compound & symmetry & system & method & remark & result \\
\hline
CsCaBe2(BO3)2F & Cc & - & ML-HSE06 & - & electronic permittivity 2.53 \\
Y2ZnS & Cmcm & neutral Zn-site vacancy, Zn-rich & ML-r2SCAN & - & formation energy 1.54 eV \\
Sr2LuAlO5 & Ima2 & Al-on-Lu antisite defect & ML-DD-RSH-CAM & further charges may be stable & transition level above valence band (+1/0) 1.54 eV \\
NaLiSrMgF6 & Pc & - & ML-r2SCAN & - & shear modulus 38.3 GPa \\
K3AsTeS3(10-1) surface & P2_1/m & - & ML-r2SCAN & - & surface energy 0.17 J/m2 \\
junction between LaAlO3 and KSb0.5Nb0.5O3 on SrTiO3(001) & - & - & an ML model of a dielectric-dependent hybrid + SOC & this method failed a lab check & hole barrier from the first layer into the second 0.42 eV \\
CsVF4·2H2O & C2/c & at T = 300 K & ML-r2SCAN+U & - & isotopically pure lattice thermal conductivity 0.98 W/(m K) \\
P63mc MgTe(11-20) on Pmc21 AlGaN2(110) [wurtzite (10-10)], fit 3 & - & - & ML-r2SCAN+rVV10 & this method failed a lab check & work of separation 0.97 J/m² \\
RbYP4O12 & P2_1/c & - & ML-r2SCAN & - & hole mass 20.3 m_e \\
junction between Al0.375In0.625As and In0.25Al0.75As0.375P0.625 on GaAs(110) & - & - & ML-HSE06 + SOC & this method failed a lab check & electron barrier from the first layer into the second 0.20 eV \\
BaSi4O9 & P321 & Ba interstitial migration, ion charge: 2, path: the easiest & ML-HSE06 on a learned potential's paths & - & migration barrier 2.56 eV \\
Ca(001) deposited on Sr-terminated SrZrO3(010) (orthorhombic perovskite type) & - & - & ML-r2SCAN+rVV10 & this method failed a lab check & work of separation 0.97 J/m² \\
Zr3Ta3Co9As2Pd & P4mm & - & ML-r2SCAN & - & predicted band gap 0.00 eV \\
In0.5625Ga0.4375As/In0.125Al0.875As0.125P0.875 on Al0.5625Ga0.4375Sb(001) & - & - & ML-HSE06 + SOC & this method failed a lab check & hole barrier from the first layer into the second 0.41 eV \\
Ca6Ag3Ge5 & Cm & - & ML-r2SCAN & - & formation energy -0.59 eV/atom \\
CaNbB4 & Pbam & - & ML-r2SCAN & - & shear modulus 167 GPa \\